The numbers that follow are not calculations or measurements: all are machine-learned estimates of what the specified method would give. Some random noise has been added.

Estimated HSE puts the pairing energy (positive = bound) for neutral defects for Se on O's site next to Si on O's site in hexagonal La2O3 (P-3m1) at -1.3 eV.
Next is the Sb-on-Si substitution placed at the AuAl2-on-Si(100) interface (remark: an idealized interface), where estimated r²SCAN puts the interface segregation energy (lowest-energy interface site minus semiconductor bulk site) at -1.64 eV.
For the work of adhesion (energy per area to part the interface into relaxed surfaces, leaving the impurity where the energy is lower) of Li3PO4(110) coated with Rh(111), with 2.6e14 atoms/cm² of Cl at the boundary (remark: not checked against measurements), estimated r²SCAN yields 0.2 J/m².
This section concerns the Ag(111)/IrO2(110) junction incorporating 1.3e15 C atoms per square centimetre (remark: this method has passed no lab check, and failed one on pairs that react), whose work of separation (relaxed, with the impurity staying on whichever surface gives the lower energy) in estimated r2SCAN+rVV10 is about 0.9 J/m².
Result for Cl on O's site next to interstitial Co in wurtzite ZnO (P63mc), estimated HSE level, complex binding energy (neutral pair from neutral constituents, positive = bound): -0.3 eV.
Estimated HSE E_b (positive means attraction) for neutral pair from neutral constituents for the Si-Sb pair (Si_Ge–Sb_O) in α-quartz germanium(IV) oxide: about -1.16 eV.
Question: For Cu(111) in contact with B-ended ZrB2(0001) across an interface containing Cl at a coverage of 0.17 ML (remark: not checked against measurements), what is the relaxed work of adhesion in estimated r²SCAN? Answer: 1.8 J/m².
When Ag on W's site next to Zr on W's site in 2H-WSe2 (P63/mmc) is treated with estimated HSE, the E_b (positive if bound) for neutral defects is 0.6 eV.
For a system consisting of the Rh(111)/PdCoO2(01-12) interface after the addition of Cl at a dose of 7.3e14 cm^-2 (remark: this method has passed no lab check, and failed one on pairs that react), the estimated r2SCAN+rVV10 relaxed interfacial work of separation is about 0.5 J/m².
The estimated r2SCAN+rVV10 prediction for the relaxed interfacial work of separation of Pd(001) on MgO(110) with H at a dose of 4.0e14 cm^-2 trapped beneath the film (remark: this method failed a lab check: a work of adhesion's change between two substrates) is 2.03 J/m².
The estimated HSE number for the E<sub>b</sub> for neutral pair from neutral constituents (isolated defects minus complex) of S on C's site next to Zn on Si's site in 3C-SiC (F-43m) is 4.03 eV.
The value we adopt for the estimated r²SCAN interface segregation energy of Sb on the Si sublattice at the plane of contact between Dy2O3 and SiGe(100) (remark: an idealized interface; a learned potential made the glass) is about -0.36 eV.
Entry for the Al3Sc(111)/ZrC(001) junction incorporating 6.0 Cl atoms per square nanometre (remark: not checked against measurements): estimated r²SCAN relaxed film-substrate work of separation = 0.4 J/m².
We report the estimated r²SCAN work of adhesion (energy per area to part the interface into relaxed surfaces, leaving the impurity where the energy is lower) for a layer of Al(001) on a substrate of C49-structured TiSi2(001) with 5.3 atoms/nm² of H sandwiched between them (remark: not checked against measurements) as 1.7 J/m².
Method: estimated r2SCAN+rVV10; property: work of separation (relaxed separated slabs minus the joined interface, per unit area, with the impurity on its preferred side); structure: the In(101)/YAlO3(100) junction incorporating F impurities at 2.6e14 cm⁻² (remark: this method failed a lab check: a work of adhesion's change between two substrates); value: about 1.5 J/m².
